Estimates, from a fitted model

# ML-estimated lattice constant a [nm]; ML-estimated bulk modulus B [GPa]; ML-estimated mean atomic volume [Å³ per atom]
Bi1.79Ba2Cu1.21O6 (I4/mmm): 0.5424, 68, 16.4
DyFe2O2 (I4/mmm): 0.3866, 118, 12.6
Ti0.6Mn0.4PbO3 (R-3m): 0.4349, 98, 12.5
Nd0.55Dy0.45 (R-3m): 0.3723, 37.3, 33
P12Sc5Sr19 (P-62m): 0.736, 43.0, 30
Nb9NiP7 (P-6): 0.854, 204, 15.2
DyAuSb2 (P4/nmm): 0.4307, 78, 24
LiZnF3 (Pm-3m): 0.4036, 81, 10.3
Nb3Rh0.96Au0.04 (Pm-3n): 0.5200, 221, 16.8
Eu0.99Ca0.01O (Fm-3m): 0.5342, 109, 17.0
LaAu0.947Sb1.8P0.2 (P4/nmm): 0.4526, 75, 26
SrMg2NiH8 (P-3m1): 0.5288, 44.6, 10.0
Nd3EuInSe7 (P63): 1.128, 59, 26
Ir0.95Rh0.05 (Fm-3m): 0.4484, 348, 14.1
SrTi0.78Mn0.22O3 (Pm-3m): 0.4035, 165, 11.8
CaNi2MoO6 (Fm-3m): 0.653, 142, 11.0
Li2InNi (F-43m): 0.632, 61, 15.0
ErInGa (P-62m): 0.5716, 73, 22
ZrSiI (P-62m): 0.4095, 31.5, 24
PrAl2.54C0.46 (P63/mmc): 0.5819, 82, 19.4
Ni15.3Co1.7S18 (P3121): 0.830, 103, 14.6
Tm21Fe8Sn7C12 (Fm-3m): 1.073, 108, 18.7
Ca3ReH7 (P63/mmc): 0.687, 53, 11.8
RbSr2Ni2F9 (R-3m): 0.5212, 60, 14.3
Ba3Ta2Zn0.87Cd0.13O9 (P-3m1): 0.5802, 142, 13.8
CaCeN2 (R-3m): 0.3859, 120, 15.7
CsSiF6 (R-3): 0.843, 13.4, 16.6
Ni1.85Mn0.15CRh6 (Fm-3m): 0.685, 254, 12.5
NdZr2P2 (P4/nmm): 0.4084, 106, 21
YbPt2Si2 (I4/mmm): 0.4147, 159, 16.8
Pr2CdO4 (I41/amd): 0.4622, 117, 15.7
Rb4BeP2 (R-3m): 0.5782, 17.7, 36